Approximate values: calculated results with some random noise added.

Note on the (N<sub>O</sub>–Ta<sub>Hf</sub>) defect complex in ferroelectric orthorhombic HfO<sub>2</sub> (remark: the host may rearrange around N_O–Ta_Hf(+6); N_O–Ta_Hf(+6) may not be converged): E(+6/+4) - E<sub>VBM</sub> with approximate PBE0 is about 1.52 eV.
Going by approximate DFT-r2SCAN, the energy to transfer the dopant from the Si<sub>0.5</sub>Ge<sub>0.5</sub> interior to the interface for lead occupying Ge or Si lattice sites at the interface of Si<sub>0.5</sub>Ge<sub>0.5</sub> on (111)-oriented silicon (impurity sheet density 0.65×10¹⁴ cm⁻²) (remark: the alloy is an ordered stand-in) should be -0.06 eV.
[approximate DFT-HSE06] The energy of an interstitial in bulk AlN relative to the main interface site for interstitial Cl at the AlN/GaN(0001) interface (impurity sheet density 2.85×10¹⁴ cm⁻²) is about 0.35 eV.
Question: For ZrSeS on MoTe2 (remark: this method failed a lab check: barrier for holes), what is the valence band lineup (bottom layer measured from the top layer) in approximate r²SCAN+rVV10 with HSE06 band edges? Answer: about 1.47 eV.
Density functional theory with approximate HSE06 + spin-orbit coupling puts the change in n-type Schottky barrier height for the P_Si point defect in layer 2 of Si<sub>0.5</sub>Ge<sub>0.5</sub>/a-Ti<sub>0.62</sub>(Si,Ge)0.38 interface sample 2 (site 3, coordination environment: 1 Ti, 2 Ge, 2 Si) at -0.27 eV.
The approximate DFT-r2SCAN value of the highest transition-state energy among solute hops for diffusion of Al-site Sc via Al vacancies in θ-Al<sub>2</sub>O<sub>3</sub> (q=-3) is about 1.80 eV.
Next is the (Vac<sub>Zr</sub>–H<sub>i</sub>) defect complex in baddeleyite (ZrO<sub>2</sub>), where approximate DFT-HSE06 puts the metastable E<sub>CBM</sub> - E(-1/-2) at about 2.7 eV.
If approximate DFT-r2SCAN is used for interstitial Sn diffusion in monoclinic ZrO<sub>2</sub> (q=+4), the resulting migration barrier E<sub>m</sub> in the [1 0 1] direction is 2.2 eV.
The conduction band lineup (second layer measured from the first layer) for the GaSb/In<sub>0.1875</sub>Al<sub>0.8125</sub>As<sub>0.4375</sub>Sb<sub>0.5625</sub> interface on a (001) GaSb substrate, according to approximate HSE06 + spin-orbit coupling, is 0.20 eV.
The approximate DFT-HSE06 functional places the 3D migration barrier for Cu migration by the interstitial mechanism in SiC (F-43m, 3C, charge +1) at about 1.69 eV.
Next is K<sub>2</sub>MgH<sub>4</sub> (001)/SnF<sub>4</sub> (001), where approximate r²SCAN+rVV10 with HSE06 band edges puts the conduction band lineup (film measured from the substrate) at about 4.5 eV.
The approximate DFT-r2SCAN result for the upper bound on the 3D migration barrier of interstitial Cu diffusion in rutile GeO<sub>2</sub> (q=+2, unpaired electrons: 1) is 2.23 eV.
